Cl₁₅Li₂ZnZr₆ [Cc] / ML-HSE06 / estimated E_gap: 1.09 eV
K₆O₉W₂ [Fm3̄m] / ML-HSE06 / estimated E_gap: 4.07 eV
As₂Au₂Ca [C2/m] / ML-HSE06 / estimated E_gap: 0.00 eV
DyO₇PRh₂ [Pm] / ML-DD-r2SCANH (remark: 4f levels left out) / estimated E_gap: 2.70 eV